Surrogate-model predictions

Crystal	Functional	Remark	Work of separation [J/m²]
orthorhombic CaSO4(010) on a tetragonal ScVO4(110) substrate	ML-predicted r²SCAN+rVV10	-	0.44
orthorhombic VB(111) on a rhombohedral RbHoS2(0001) substrate	ML-predicted r²SCAN+rVV10	this method failed a lab check: work of separation	0.36
Pm-3m HfRu(110) on I4/m Zr5Te4(100)	ML-predicted r²SCAN+rVV10	-	1.67
Pnma ZrGe(001) on Pm-3n Mo3Si(111)	ML-predicted r²SCAN+rVV10	-	3.53